Estimates for ideal, clean interfaces

ML-predicted r2SCAN+rVV10 predicts that NiMnSb(111) on a GaAs(111)B substrate (remark: this method failed a lab check: work of separation) has a work of separation of 2.42 J m⁻².